Task: estimate the ML-r2SCAN result for monoclinic Mg3In2Se6 (magnesium indium selenide) (No. 12) (remark: without LO-TO splitting).
Answer: highest zone-center phonon frequency 264 cm-1

Q: What does ML-r2SCAN+rVV10 give for NaSe2 (P1) (remark: without LO-TO splitting)?
A: The highest zone-center phonon frequency is 258 cm-1.

Task: estimate the ML-r2SCAN result for triclinic Rh7Ir4Pt intermetallic (No. 2) (remark: without LO-TO splitting).
Answer: highest zone-center phonon frequency 235 cm-1

Q: What does ML-r2SCAN+U give for orthorhombic NiFeGaO4 (nickel iron gallium oxide) (No. 74) (remark: without LO-TO splitting)?
A: The highest zone-center phonon frequency is 696 cm-1.

Q: What does ML-r2SCAN+rVV10 give for Na4Bi3InS8 (P21/m) (remark: without LO-TO splitting)?
A: The highest zone-center phonon frequency is 290 cm-1.

Q: What does ML-r2SCAN+rVV10 give for orthorhombic CrLaTe2Se2 (No. 71) (remark: without LO-TO splitting)?
A: The highest zone-center phonon frequency is 250 cm-1.

Q: What does ML-r2SCAN+U give for Sr2Nd2NiTe2O12 (R-3) (remark: without LO-TO splitting)?
A: The highest zone-center phonon frequency is 739 cm-1.

Task: estimate the ML-r2SCAN result for monoclinic SrAuScS3 (strontium gold scandium sulfide) (No. 11) (remark: without LO-TO splitting).
Answer: highest zone-center phonon frequency 328 cm-1